# Output of a DFT surrogate for known or invented materials (not calculations)

ML-r²SCAN+U gives cubic lithium potassium iron fluoride LiK2FeF6 (Fm-3m) an effective hole mass of 6.1 m_e. ML-r²SCAN+rVV10 predicts that rhombohedral rubidium iridium sulfide RbIrS2 (R-3m) (temperature: 300) has an average lattice thermal conductivity κ_L at 300 K without isotope scattering (Boltzmann transport equation, r2SCAN) of 11.8 W m⁻¹ K⁻¹. ML-r²SCAN predicts that orthorhombic KNaIr4Zn2Ge4 (Pmma) has an average linear thermal expansivity at T = 300 K of 14.4 10⁻⁶/K. ML-r²SCAN gives orthorhombic erbium rhodium germanide ErRhGe (Pnma) a plasma frequency ω_p of 3.09 eV. ML-r²SCAN gives monoclinic cesium silver zinc arsenide Cs5Ag5ZnAs4 (P21/m) a bulk modulus of 18.4 GPa. ML-r²SCAN+rVV10 with HSE06 band edges predicts that V_Se in cubic cobalt tin selenide Co4SnSe8 (F-43m) (under the most favorable growth conditions for the defect) (remark: further charges may be stable) has a defect formation enthalpy with the Fermi energy at midgap of 1.36 eV. ML-HSE06 predicts that Nd2MgIr2 (Immm) (remark: 4f levels left out) has a predicted band gap of 0.00 eV. ML-HSE06+SOC predicts that the AlGaN (Al fraction 0.6875)–CdZnO (Cd fraction 0.0625) heterointerface (substrate: Mg0.3125Zn0.6875O(10−10)) (remark: this method failed a lab check) has a band offset CBM(Cd0.0625Zn0.9375O) − CBM(Al0.6875Ga0.3125N) of -1.14 eV. ML-r²SCAN with HSE06 band edges gives the Ru2Si/Ge (100) metal-semiconductor junction (remark: this method failed a lab check) an n-type barrier height of 0.62 eV. ML-r²SCAN predicts that the PdCu/GaAs (110) metal-semiconductor junction has a γ_int of 0.17 J m⁻². ML-r²SCAN+U gives CdMnO2 (R-3m) a shear elastic modulus of 56 GPa. ML-r²SCAN gives hexagonal lanthanum beryllium indium sulfide La3BeInS7 (P63) a static dielectric constant ε_0 of 18.1.